## In0.125Al0.3125Ga0.5625N/In0.1875Al0.0625Ga0.75N on ZnO(0001)
ML-HSE06+SOC results
remark: this method failed a lab check
conduction band offset of the second layer with respect to the first layer: -0.42 eV